Predictions of a model fitted to DFT for real and hypothetical materials (not calculations):

ML-RPBE run on Fe2PN3 (Cmc21), (310) surface finished: DFT-RPBE adsorption energy E_ads of N = 0.47 eV
ML-r²SCAN+rVV10 run on amorphous Sb21Zn29Se50 (remark: a learned potential made the glass) finished: density = 5.12 g/cm3
ML-r2SCAN meta-GGA run on V3Sn on amorphous HfO2 (remark: a learned potential made the glass; this method failed a lab check) finished: effective work function = 3.98 eV
ML-r2SCAN meta-GGA run on BAs(110) with a HfRu overlayer finished: γ_int = 1.15 J m⁻²
ML-r²SCAN with HSE06's shift run on amorphous Mg–Te–Se (10 at.% Mg, 31 at.% Te and 59 at.% Se) (remark: a learned potential made the glass; this method failed a lab check) finished: estimated optical band gap Eg from the Tauc plot = 0.93 eV
ML-r2SCAN meta-GGA run on ZrRu2As (P4/mmm) finished: intraband plasma frequency = 4.65 eV
ML-r²SCAN+rVV10 with HSE06 band edges run on Ni(111) on top of LaGaO3(120) finished: Schottky barrier height for electrons = 2.49 eV
ML-HSE06 hybrid DFT run on Zn3Al2Ta2Se15 (R3m) finished: estimated band gap Eg = 0.96 eV
ML-r²SCAN+rVV10 run on CsSrTl (Pnma) finished: bulk elastic modulus = 13.1 GPa
ML-r2SCAN meta-GGA run on CaTiPt2Al (I-4m2) finished: formation enthalpy = -1.01 eV/atom
ML-HSE06 hybrid DFT run on Nb2LaCsO7 (P2/m) finished: estimated band gap Eg = 3.55 eV
ML-r2SCAN meta-GGA run on Ir2WO7 (Pc), (10-1) surface finished: surface energy γ = 1.34 J m⁻²
ML-r²SCAN+rVV10 run on CdLa4Sr3As7 (Pbcm) finished: intraband plasma frequency = 1.56 eV
ML-r2SCAN meta-GGA run on Eu2Ni2S5 (Pbam) finished: formation enthalpy = -1.28 eV/atom
ML-r2SCAN meta-GGA run on Mg8AgTm2LiS12 (R-3) finished: shear modulus of elasticity = 46.5 GPa
an ML model of a dielectric-dependent hybrid+SOC run on interface of Ca0.5Sr0.5SnO3 with SrSn0.25Zr0.75O3, strained to Sr0.5Ba0.5ZrO3 (001) (remark: this method failed a lab check) finished: conduction band offset ΔEc (positive if lower in Sr0.5Ca0.5SnO3) = 2.17 eV
ML-HSE06 hybrid DFT run on KHF2 (I4/mcm), O on F's site (remark: further charges may be stable) finished: charge-state transition level (+1/0) referenced to the VBM = 2.37 eV
ML-HSE06 hybrid DFT run on Rh4SiS5 (C2/m) finished: estimated band gap Eg = 0.00 eV
ML-r²SCAN+rVV10 run on phosphorene monolayer on an IrO2(110) electrode finished: work of separation without relaxation = 2.65 J m⁻²
ML-r²SCAN+rVV10 run on bilayer Hg3As2Te6 (remark: this method failed a lab check) finished: work of separation = 0.343 J m⁻²
ML-r2SCAN meta-GGA run on ZrAcO2N (Pc) finished: formation enthalpy = -3.07 eV/atom
ML-r²SCAN+rVV10 run on P21/m Ta2Se3(10-1) grown on F-43m BAs(110) (remark: this method failed a lab check) finished: work of separation = 0.37 J m⁻²
ML-r2SCAN meta-GGA run on Mg14RhBi (P-6m2) finished: formation enthalpy = -0.07 eV/atom
ML-r2SCAN meta-GGA run on Ru4Zr3Mn (R-3m), (10-11) surface finished: work function φ = 3.66 eV
ML-r²SCAN+U run on NbCoF6 (P21/c), at T = 300 K finished: phonon thermal conductivity of the isotopically pure crystal = 2.60 W/m-K
ML-r²SCAN+rVV10 with HSE06 band edges run on Fm-3m Pt(100) contact on P4/nmm PrOCl(001) (remark: this method failed a lab check; 4f levels left out) finished: Schottky barrier height for electrons = 2.81 eV
ML-r2SCAN meta-GGA run on amorphous W–Ge–Sb–Te (16 at.% W, 5 at.% Ge, 4 at.% Sb and 75 at.% Te) (remark: a learned potential made the glass) finished: static dielectric constant = 26.0
ML-r²SCAN+rVV10 run on Pm-3m PdCu3(110) grown on Pmn21 Cu2HgSiS4(010) (remark: this method failed a lab check) finished: work of separation = 1.49 J m⁻²
ML-r²SCAN+rVV10 run on Rb2S2 (Pc) finished: hole eff. mass = 3.4 m₀
ML-r²SCAN with HSE06 band edges run on GaMg2AgSe4 (I-42m), vacancy on the gallium sublattice (remark: further charges may be stable) finished: charge-state transition level (0/-1) referenced to the VBM = 1.20 eV
ML-HSE06 hybrid DFT run on Sm2GdMg3F15 (Pnma), (111) surface, from the bulk band edges (remark: 4f levels left out) finished: ionization energy = 10.39 eV
ML-r²SCAN+rVV10 run on PtRb2SeS (Imm2) finished: shear modulus of elasticity = 17.8 GPa